Approximate values: calculated results with some random noise added.

For the WTeSe/HfSe2 vdW heterojunction (remark: this method failed a lab check: barrier for holes), the approximate r2SCAN+rVV10 with HSE06 band edges valence-band edge of HfSe2 above that of WTeSe is -0.26 eV.
The short answer is that the approximate r²SCAN work of separation W_sep without relaxation for crystalline Sc on amorphous HfSiO4 (remark: a learned potential made the glass) is 2.7 J/m^2.
In approximate r²SCAN, the (+1/-1) CTL above the VBM associated with As replacing Si (As_Si) in low quartz (SiO2) is about 3.43 eV.
Within the approximate r2SCAN with HSE06 band edges approximation, the Ec − EF at the interface for Ru2B3 on CdSe(000-1) (remark: this method failed its lab check) takes the value -0.2 eV.
For the dopant segregation energy referenced to the bulk of In substituting for Si in plane 2 (site 1, 4 Si neighbors) at the a-Ti0.50Si0.50/Si interface, sample 12, approximate r2SCAN (VASP, relaxed) yields about -0.7 eV.
For CF on PbI2, the conduction-band edge of CF above that of PbI2 at the approximate r2SCAN+rVV10 with HSE06 band edges level of theory is about -0.20 eV.
With the approximate r²SCAN functional, the relative energy of the most stable configuration found at 4.9 Å separation (q = +1, closest pair set to zero) for the P-C pair (P_In–C_P) in cubic InP (F-43m, no. 216) works out to 0.57 eV.
Our approximate r2SCAN+rVV10 estimate of the work of separation W_sep for Cu3Au(111) on LaAlO3(10−10) (rhombohedral perovskite structure) (remark: this method failed a lab check: a work of adhesion's change between two substrates) is 0.42 J/m^2.
[approximate HSE06] The binding energy of the complex (neutral defects, positive means attraction) for the O-N pair (O_i–N_C) in 4H-SiC is about 1.26 eV.
For a system consisting of B_i diffusion in wurtzite GaN (singly positive), the approximate r²SCAN migration barrier in the (0 0 1) plane is 1.62 eV.
Density functional theory with approximate HSE06+SOC puts the conduction-band edge of GaAs0.1875Sb0.8125 above that of CdSe0.8125Te0.1875 for the CdTe0.1875Se0.8125/GaSb0.8125As0.1875 heterojunction, pseudomorphic on GaSb(110) (remark: this method failed a lab check: barrier for electrons) at about 0.31 eV.
